Machine-learning estimates, not calculations

Fd-3m YIr2(100) on Fm-3m LaS(100); surrogate r2SCAN+rVV10; work of separation per unit area: 2.04 J m⁻²
rhombohedral RbLuSe<sub>2</sub>(10-14) with a trigonal TiSe<sub>2</sub>(0001) overlayer; surrogate r2SCAN+rVV10 (remark: this method failed a lab check: work of separation); work of separation per unit area: 0.38 J m⁻²
cubic Nb<sub>3</sub>Pt(111) with a hexagonal Pd<sub>2</sub>Si(10-10) overlayer; surrogate r2SCAN+rVV10; work of separation per unit area: 4.33 J m⁻²
cubic Ba<sub>2</sub>MgWO<sub>6</sub>(110) with a tetragonal WSi<sub>2</sub>(001) overlayer; surrogate r2SCAN+rVV10 (remark: this method failed a lab check: work of separation); work of separation per unit area: 1.55 J m⁻²
orthorhombic BaPd(010) with a L10 NbIr(101) overlayer; surrogate r2SCAN+rVV10; work of separation per unit area: 1.89 J m⁻²
cubic Ag<sub>2</sub>O(100) with a cubic PtAl(100) overlayer; surrogate r2SCAN+rVV10 (remark: this method failed a lab check: work of separation); work of separation per unit area: 3.17 J m⁻²
wurtz-stannite AgCd<sub>2</sub>GaS<sub>4</sub>(100) with a cubic MgAg(110) overlayer; surrogate r2SCAN+rVV10 (remark: this method failed a lab check: work of separation); work of separation per unit area: 1.17 J m⁻²
orthorhombic ZrPtGe(101) with a cubic Nb<sub>3</sub>Ge(100) overlayer; surrogate r2SCAN+rVV10; work of separation per unit area: 3.72 J m⁻²
trigonal CaZn<sub>2</sub>As<sub>2</sub>(0001) with a tetragonal CuAl<sub>2</sub>(110) overlayer; surrogate r2SCAN+rVV10 (remark: this method failed a lab check: work of separation); work of separation per unit area: 1.25 J m⁻²
cubic Si(100) with a cubic Ba<sub>2</sub>MgWO<sub>6</sub>(110) overlayer; surrogate r2SCAN+rVV10; work of separation per unit area: 1.57 J m⁻²
F-43m BeS(110) on R-3 La4Ti3O12(0001); surrogate r2SCAN+rVV10; work of separation per unit area: 0.54 J m⁻²
Sn(100)/NaTaO<sub>3</sub>(001) stack; surrogate r2SCAN+rVV10 (remark: this method failed a lab check: a work of adhesion's change between two substrates); interface separation energy: 0.49 J m⁻²
Al(001)/KMgF<sub>3</sub>(110) stack; surrogate r2SCAN+rVV10 (remark: this method failed a lab check: a work of adhesion's change between two substrates); interface separation energy: 0.58 J m⁻²
P6/mmm YCu5(0001) on Pnnm RuP2(010); surrogate r2SCAN+rVV10 (remark: this method failed a lab check: work of separation); work of separation per unit area: 3.15 J m⁻²
tetragonal HgCdTe<sub>2</sub>(001) [zincblende (100)] with a rock-salt NdTe(100) overlayer; surrogate r2SCAN+rVV10 (remark: this method failed a lab check: work of separation); work of separation per unit area: 0.86 J m⁻²
hexagonal LaGa<sub>2</sub>(10-11) with a fcc Cu(110) overlayer; surrogate r2SCAN+rVV10; work of separation per unit area: 2.39 J m⁻²
triclinic HfZrO<sub>4</sub>(101) [baddeleyite (-101)] with a trigonal SrZn<sub>2</sub>As<sub>2</sub>(10-11) overlayer; surrogate r2SCAN+rVV10; work of separation per unit area: 1.02 J m⁻²
Pt(111)/VB(111) stack; surrogate r2SCAN+rVV10 (remark: this method has passed no lab check, and failed one on pairs that react); interface separation energy: 4.87 J m⁻²
orthorhombic SrZrO<sub>3</sub>(001) with a cubic BaMoO<sub>3</sub>(100) overlayer; surrogate r2SCAN+rVV10 (remark: this method failed a lab check: work of separation); work of separation per unit area: 1.54 J m⁻²
Fm-3m Pd(100) on F-43m GaP(100); surrogate r2SCAN+rVV10 (remark: this method failed a lab check: work of separation); work of separation per unit area: 3.69 J m⁻²
F-43m InAs(110) on R-3 Ba2BiSbO6(10-14); surrogate r2SCAN+rVV10; work of separation per unit area: 0.66 J m⁻²
rhombohedral KBrO<sub>3</sub>(11-20) with an orthorhombic PtGe(011) overlayer; surrogate r2SCAN+rVV10 (remark: this method failed a lab check: work of separation); work of separation per unit area: 1.07 J m⁻²
hexagonal ZnO(10-10) with a tetragonal Hf<sub>2</sub>Ge(101) overlayer; surrogate r2SCAN+rVV10 (remark: this method failed a lab check: work of separation); work of separation per unit area: 2.29 J m⁻²
marcasite-type CuSe<sub>2</sub>(101) with a tetragonal NbP(001) overlayer; surrogate r2SCAN+rVV10; work of separation per unit area: 3.4 J m⁻²